Surrogate-model predictions

surrogate r2SCAN+rVV10 run on Pbcn Mo2C(010) on R-3m B6O(10-11) (remark: this method failed a lab check: work of separation) finished: separation work = 4.4 J/m2
surrogate r2SCAN+rVV10 run on RuO2(101)/GdSb(100) interface finished: separation work = 2.5 J/m2
surrogate r2SCAN+rVV10 run on FePt(001)/AgTcO4(001) interface (remark: this method failed a lab check: work of separation) finished: separation work = 2.2 J/m2
surrogate r2SCAN+rVV10 run on HfRu(111)/HfN(100) interface finished: separation work = 3.4 J/m2
surrogate r2SCAN+rVV10 run on MgO(100)/ThCu2P2(0001) interface finished: separation work = 0.6 J/m2
surrogate r2SCAN+rVV10 run on Co(0001) on C-ended Ti3AlC(111) (antiperovskite structure) (remark: this method has passed no lab check, and failed one on pairs that react) finished: ideal work of separation (W_sep) = 4.5 J/m2
surrogate r2SCAN+rVV10 run on GaAs(100)/SrWO4(001) interface finished: separation work = 0.8 J/m2
surrogate r2SCAN+rVV10 run on Fm-3m YSe(100) on F-43m TiNiSn(100) (remark: this method failed a lab check: work of separation) finished: separation work = 2 J/m2